Approximate values from a learned model (not calculations)

Calculations on a (010)-oriented MgScNi surface [Cmcm, no. 63] with ML-RPBE yield an adsorption energy of OH calculated with the RPBE functional of -1.5 eV. Calculations on a-Ta16.5Si8.3Y7O68.3 with ML-HSE (remark: a learned potential made the glass) yield an estimated band gap including tail states of 4.9 eV.